Surrogate-model predictions

| Compound | Method | Remark | W_sep [J m⁻²] |
|---|---|---|---|
| monoclinic ScAl3N4(010) [wurtzite (11-20)] with a hexagonal BaAg5(11-21) overlayer | estimated r2SCAN+rVV10 | this method failed a lab check: work of separation | 1.2 |
| tetragonal Bi2OS2(001) with a tetragonal MoO2(100) overlayer | estimated r2SCAN+rVV10 | this method failed a lab check: work of separation | 0.4 |
| Fm-3m TiC(100) on P42/mnm Ti2N(110) | estimated r2SCAN+rVV10 | - | 3.7 |
| C2/m CuAl(11-2) on P63/m Ba4Ta2O9(10-10) | estimated r2SCAN+rVV10 | this method failed a lab check: work of separation | 1 |
| orthorhombic Pd3Te2(010) with an orthorhombic VB(001) overlayer | estimated r2SCAN+rVV10 | - | 3.4 |
| cubic TaN(100) with a cubic TaIr3(110) overlayer | estimated r2SCAN+rVV10 | - | 4 |
| I4/mmm Pt2Si(100) on Pa-3 CuS2(110) | estimated r2SCAN+rVV10 | - | 1.5 |
| P63/mmc Tc(10-10) on Cmcm VB(001) | estimated r2SCAN+rVV10 | - | 5.7 |